{"formula": "monoclinic Ga2NiSiO6", "sg": "C2/c", "xc": "ML-r²SCAN+U and HSE06", "static dielectric constant κ": 8.4}